Compound, Symmetry, Theory, Static electronic birefringence
tetragonal La₃Ge₆N₁₁, P4bm, ML-r2SCAN shifted to the HSE06 gap, 0.036
monoclinic H₂W₂C₂Br₃Cl₃O₄, C2/m, ML-r2SCAN+rVV10 shifted to the HSE06 gap, 0.202
rhombohedral BiGdCa₂O₆, R3, ML-r2SCAN shifted to the HSE06 gap, 0.0255
monoclinic Rb₂KSi₃I₃O₁₈, C2/c, ML-r2SCAN shifted to the HSE06 gap, 0.040